amorphous Ga₄₄As₂₅Se₃₁ (at.%); ML-r²SCAN+rVV10 (remark: a learned potential made the glass); Young's modulus: 49.4 GPa
amorphous H₁₇N₅₁Si₃₂ (2.395 g/cm3); ML-r²SCAN+rVV10 (remark: a learned potential made the glass); Young's modulus: 164 GPa
amorphous Zr₀.₅₅Si₀.₃₇La₀.₀₈O₁.₃₃N₀.₄₂; ML-r²SCAN+rVV10 (remark: a learned potential made the glass); Young's modulus: 120 GPa
amorphous Al₃As₁₅Se₉S₇₃ (at.%); ML-r²SCAN+rVV10 (remark: a learned potential made the glass); Young's modulus: 11.8 GPa
amorphous In₅₆N₄₄ (at.%, 2.627 g/cm3); ML-r²SCAN+rVV10 (remark: a learned potential made the glass); Young's modulus: 113 GPa
amorphous GeO₂-SiO₂ (molar ratio 95:5); ML-r²SCAN+rVV10 (remark: a learned potential made the glass); Young's modulus: 44.0 GPa
amorphous ZnO–HfO₂–SiO₂ (75 mol% ZnO, 23 mol% HfO₂, 2 mol% SiO₂); ML-r²SCAN+rVV10 (remark: a learned potential made the glass); Young's modulus: 100 GPa
amorphous Co41B33Sr20Fe6; ML-r²SCAN (remark: a learned potential made the glass; the modulus is about 15% above a fully relaxed glass's); Young's modulus: 79 GPa
amorphous Hf₀.₈₄Si₀.₀₈Al₀.₀₈O₁.₈₂N₀.₁; ML-r²SCAN+rVV10 (remark: a learned potential made the glass); Young's modulus: 147 GPa
amorphous Mo70Ge19Ni11; ML-r²SCAN (remark: a learned potential made the glass; the modulus is about 15% above a fully relaxed glass's); Young's modulus: 168 GPa
amorphous Zr53Mo19Hf21Ta7; ML-r²SCAN (remark: a learned potential made the glass; the modulus is about 15% above a fully relaxed glass's); Young's modulus: 76 GPa
amorphous Co₆₃Ti₁₉B₁₈ (at.%); ML-r²SCAN (remark: a learned potential made the glass; the modulus is about 15% above a fully relaxed glass's); Young's modulus: 174 GPa
amorphous B36Tl32Si32 oxide; ML-r²SCAN+rVV10 (remark: a learned potential made the glass); Young's modulus: 36.4 GPa
amorphous TiO₂–PbO–Nb₂O₅ (57.3 mol% TiO₂, 34.6 mol% PbO, 8.1 mol% Nb₂O₅); ML-r²SCAN+rVV10 (remark: a learned potential made the glass); Young's modulus: 67 GPa
amorphous S46Se54; ML-r²SCAN+rVV10 (remark: a learned potential made the glass); Young's modulus: 10.6 GPa
amorphous Si₀.₇₅Ti₀.₂₅O₁.₀₄N₀.₆₄; ML-r²SCAN+rVV10 (remark: a learned potential made the glass); Young's modulus: 129 GPa
amorphous B₂O₃–TiO₂ (66.7 mol% B₂O₃, 33.3 mol% TiO₂); ML-r²SCAN+rVV10 (remark: a learned potential made the glass); Young's modulus: 42.0 GPa
amorphous HfO₂–SrO–SiO₂ (79 mol% HfO₂, 16 mol% SrO, 5 mol% SiO₂); ML-r²SCAN+rVV10 (remark: a learned potential made the glass); Young's modulus: 122 GPa
amorphous HfO₂–Al₂O₃–B₂O₃ (59.2 mol% HfO₂, 25.4 mol% Al₂O₃, 15.5 mol% B₂O₃); ML-r²SCAN+rVV10 (remark: a learned potential made the glass); Young's modulus: 133 GPa
amorphous SiO₂–Al₂O₃–Bi₂O₃ (93 mol% SiO₂, 4.8 mol% Al₂O₃, 2.1 mol% Bi₂O₃); ML-r²SCAN+rVV10 (remark: a learned potential made the glass); Young's modulus: 66 GPa
amorphous Y₂O₃–ZrO₂–Nb₂O₅ (46 mol% Y₂O₃, 38.7 mol% ZrO₂, 15.3 mol% Nb₂O₅); ML-r²SCAN+rVV10 (remark: a learned potential made the glass); Young's modulus: 117 GPa
amorphous Fe₈₃Nb₆B₁₁ (at.%); ML-r²SCAN (remark: a learned potential made the glass; the modulus is about 15% above a fully relaxed glass's); Young's modulus: 153 GPa
amorphous SnO₂–GeO₂–Al₂O₃–Ga₂O₃ (46.2 mol% SnO₂, 38.2 mol% GeO₂, 9.2 mol% Al₂O₃, 6.4 mol% Ga₂O₃); ML-r²SCAN+rVV10 (remark: a learned potential made the glass); Young's modulus: 110 GPa
amorphous Ag₂₁As₂₃Se₅₆ (at.%); ML-r²SCAN+rVV10 (remark: a learned potential made the glass); Young's modulus: 25.6 GPa